Estimated by a model fitted to DFT

| Formula | Method | Remark | Work of separation [J/m²] |
|---|---|---|---|
| interface between TiAl(101) and rock salt-structured KCl(001) | ML-predicted r2SCAN+rVV10 | this method failed a lab check: a work of adhesion's change between two substrates | 0.4 |
| Au(100)/MgBe2N2(10-11) interface | ML-predicted r2SCAN+rVV10 | this method failed a lab check: work of separation | 0.99 |
| Pa-3 PdAs2(100) on Pnma TiB(001) | ML-predicted r2SCAN+rVV10 | - | 3.6 |
| Mg(10-11)/LaCuOSe(100) interface | ML-predicted r2SCAN+rVV10 | this method failed a lab check: work of separation | 0.99 |
| Ta2C(01-11)/Pr(0001) interface | ML-predicted r2SCAN+rVV10 | - | 2.71 |
| F-43m TiCoSb(110) on Fm-3m BaS(100) | ML-predicted r2SCAN+rVV10 | - | 0.82 |
| tetragonal YSi2(001)/ZrGe2(001) interface | ML-predicted r2SCAN+rVV10 | - | 1.91 |
| P-6m2 MoP(10-11) on P-62m TaN(10-10) | ML-predicted r2SCAN+rVV10 | - | 3.83 |